Rough figures, taken from calculations and perturbed at random.

The approximate r²SCAN number for the impurity segregation energy (interface minus bulk GaAs) of Si in place of Ga or In at the interface of In0.25Ga0.75As on GaAs(001) (1.56×10¹⁴ per cm²) is about 0.0 eV.
The approximate HSE06 prediction for the impurity segregation energy (interface minus bulk In$_{0.5}$Al$_{0.5}$As) of Ge replacing Al, Ga or In at the interface of In$_{0.5}$Al$_{0.5}$As grown on (001) In$_{0.5}$Ga$_{0.5}$As (2D concentration of 1.44×10¹⁴ atoms per cm²) is about 0.0 eV.
Method: approximate HSE06; property: impurity segregation energy (interface minus bulk GaN); structure: In substituting for Al or Ga at the AlN/GaN(0001) interface (2D concentration of 2.85×10¹⁴ atoms per cm²); value: -0.13 eV.
Approximate HSE06 predicts the impurity segregation energy (interface minus bulk GaAs) for Si substituting for Ga or In at the In$_{0.25}$Ga$_{0.75}$As/GaAs(001) interface (2D concentration of 1.56×10¹⁴ atoms per cm²) to be 0.0 eV.
For the impurity segregation energy (interface minus bulk Si$_{0.75}$Ge$_{0.25}$) for Ga in place of Ge or Si at the interface of Si on Si0.75Ge0.25(001) (1.66×10¹⁴ per cm²) (remark: the alloy is an ordered stand-in), the approximate r²SCAN value is about 0.04 eV.
Turning to C_Ge or C_Si at the Si$_{0.5}$Ge$_{0.5}$/Si(110) interface (2D concentration of 1.19×10¹⁴ atoms per cm²) (remark: the alloy is an ordered stand-in), the approximate HSE06 impurity segregation energy (interface minus bulk Si$_{0.5}$Ge$_{0.5}$) amounts to about -0.11 eV.
System: InAs on (001) GaSb with Be substitution for Ga at the interface (2D concentration of 1.33×10¹⁴ atoms per cm²); functional: approximate HSE06; impurity segregation energy (interface minus bulk GaSb): about -0.03 eV.
Q: What is the approximate HSE06 impurity segregation energy (interface minus bulk In$_{0.5}$Al$_{0.5}$P) for In$_{0.5}$Al$_{0.5}$P on (001) In$_{0.5}$Ga$_{0.5}$P with S substitution for P at the interface (2D concentration of 1.55×10¹⁴ atoms per cm²)? A: 0.0 eV.
With the approximate r²SCAN functional, the impurity segregation energy (interface minus bulk Al$_{0.25}$Ga$_{0.75}$As) for Al$_{0.25}$Ga$_{0.75}$As on (001) GaAs with Sb substitution for As at the interface (2D concentration of 1.56×10¹⁴ atoms per cm²) works out to -0.10 eV.
Next is Se in place of P at the interface of In0.5Al0.5P on In0.5Ga0.5P(001) (1.55×10¹⁴ per cm²), where approximate HSE06 puts the impurity segregation energy (interface minus bulk In$_{0.5}$Ga$_{0.5}$P) at 0.0 eV.
At the approximate r²SCAN level, the energy change on moving the impurity from bulk germanium to the interface for Cu_i at the Ge/Si$_{0.25}$Ge$_{0.75}$(001) heterointerface (2D concentration of 0.79×10¹⁴ atoms per cm²) (remark: another sort of site lies lower; the alloy is an ordered stand-in) is about -0.1 eV.
The approximate r²SCAN result for the impurity segregation energy (interface minus bulk InP) of Be substituting for Ga or In at the In$_{0.5}$Ga$_{0.5}$As/InP(001) interface (2D concentration of 0.72×10¹⁴ atoms per cm²) is about -0.16 eV.
Approximate HSE06 impurity segregation energy (interface minus bulk Si$_{0.5}$Ge$_{0.5}$) for Bi_Ge or Bi_Si at the Si$_{0.5}$Ge$_{0.5}$/Si(001) interface (2D concentration of 1.69×10¹⁴ atoms per cm²) (remark: the alloy is an ordered stand-in): about -0.06 eV.
We consider Mg_Ge or Mg_Si at the Si$_{0.5}$Ge$_{0.5}$/Ge(001) heterointerface (2D concentration of 0.78×10¹⁴ atoms per cm²) (remark: the alloy is an ordered stand-in), for which the approximate r²SCAN energy change on moving the impurity from bulk germanium to the interface is about 0.09 eV.
Here the impurity segregation energy (interface minus bulk AlAs) for AlAs on (001) GaAs with Te substitution for As at the interface (2D concentration of 1.56×10¹⁴ atoms per cm²) is given by approximate r²SCAN as -0.07 eV.
Question: For InAs on GaSb(001) with Cu incorporated interstitially at the interface (2D concentration of 1.33×10¹⁴ atoms per cm²), what is the impurity segregation energy (interface minus bulk InAs) in approximate HSE06? Answer: about 0.00 eV.
The approximate r²SCAN value of the impurity segregation energy (interface minus bulk GaAs) for Fe substituting for Al or Ga at the AlAs/GaAs(001) interface (2D concentration of 1.56×10¹⁴ atoms per cm²) is about -0.02 eV.
